Calculated results with some random noise added

The C_N-Mg_Ga pair in wurtzite GaN was studied in approximate HSE06, where its +4/+2 thermodynamic level (from VBM) equals 1.03 eV.
Substitutional Zr on the Al sublattice beside substitutional Ge on the Al sublattice in alpha-Al2O3 (R-3c) was studied in approximate HSE06 (remark: some electrons of Ge_Al–Zr_Al(-3) may be the host's own), where its -2/-3 level relative to the VBM equals 8.01 eV.
The Ga_Zr-N_O pair in monoclinic ZrO2 was studied in approximate HSE06, where its +2/-2 level, VBM-referenced equals 2.51 eV.
Substitutional yttrium on the aluminum sublattice beside yttrium in place of one aluminum atom in wurtzite AlN was studied in approximate HSE06, where its transition level above valence band (0/-1) equals 5.38 eV.
Within approximate HSE06, the nearest-neighbour pair of a single Al atom replacing C and a vacancy left by a missing C atom in diamond is found to have a ε(+1/0) above the valence band maximum of -0.06 eV.
A nearest-neighbor pair of a Cu interstitial and N in place of one O atom in monoclinic HfO2 was studied in approximate HSE06, where its transition level above valence band (+2/+1) equals 1.51 eV.
Within approximate HSE06, N on O's site next to a vacancy of O in hexagonal La2O3 (P-3m1) (remark: the host may rearrange around N_O–v_O(+8); N_O–v_O(+8) may not be converged; N_O–v_O(+7) has rearranged away from the named sites; N_O–v_O(+7) may not be converged; a level of N_O–v_O may be missing) is found to have a ε(+8/+7) above the valence band maximum of 0.54 eV.
Within approximate HSE06, a complex of Mg at a Si site and substitutional P on the C sublattice in 4H-SiC is found to have a position of the 0/-1 level above the VBM of 0.7 eV.
The Mg_Ti-Sc_Ti pair in tetragonal SrTiO3 was studied in approximate HSE06 (remark: sensitive to the host's soft mode; the perfect host can distort, which the reference lacks; Mg_Ti–Sc_Ti(0) has rearranged away from the named sites; the host may rearrange around Mg_Ti–Sc_Ti(0); Mg_Ti–Sc_Ti(-1) has rearranged away from the named sites; the host may rearrange around Mg_Ti–Sc_Ti(-1)), where its position of the 0/-1 level above the VBM equals 0.48 eV.
Fe on Ga's site next to N on O's site in β-Ga2O3 (C2/m) was studied in approximate HSE06 (remark: the host may rearrange around Fe_Ga–N_O(+4); Fe_Ga–N_O(+4) may not be converged; Fe_Ga–N_O(+2) has rearranged away from the named sites; the host may rearrange around Fe_Ga–N_O(+2)), where its +4/+2 thermodynamic level (from VBM) equals 0.57 eV.
Within approximate HSE06, substitutional sulfur on the oxygen sublattice next to a Zr_Si substitution in α-quartz SiO2 (remark: the host may rearrange around S_O–Zr_Si(+2)) is found to have a (+2/+1) level measured from the valence band maximum of 1.38 eV.
Within approximate HSE06, the 1NN complex of the Al_Hf substitutional defect with the W_Hf substitutional defect in HfZrO4 (Pc) (an ordered alloy) is found to have a thermodynamic +2/+1 level above the valence band of 0.83 eV.
Te on Si's site next to interstitial Cl in Si-I was studied in approximate HSE06 (remark: Te_Si–Cl_i(+3) is lower with its parts further apart; at or just beyond a band edge in HSE06), where its location of ε(+3/+1) above the valence band edge equals 0.45 eV.
Within approximate HSE06, a vacant Ga site as a nearest neighbour of a single O vacancy in crystalline InGaZnO4, with Ga and Zn ordered in rows is found to have a location of ε(0/-1) above the valence band edge of 0.69 eV.
Within approximate HSE06, the Si_Hf-V_Hf pair in HfSiO4 (I41/amd) (remark: the host may rearrange around Si_Hf–v_Hf(+2); the host may rearrange around Si_Hf–v_Hf(+1)) is found to have a transition level above valence band (+2/+1) of 0.61 eV.